1. SrZr2F10 in C2/c, F vacancy: ML-DD-RSH-CAM (remark: further charges may be stable) (+/0) charge transition level above the VBM 8.95 eV